Estimates, from a fitted model

Columns: ML-estimated volume per atom [Å³]; ML-estimated bulk modulus [GPa]; ML-estimated room-temperature thermal conductivity [W/(m K)]; ML-estimated Young modulus [GPa]; ML-estimated highest zone-center phonon frequency [cm⁻¹]
TbAu2Ge2 | 19.24 105 20.2 80 242
Ga0.84Co0.16Sb | 25.4 62 4.05 90 255